Ca9NpGe7Br6Cl36 (No. 156) by ML-r²SCAN+rVV10 → mean electron effective mass 23.0 m_e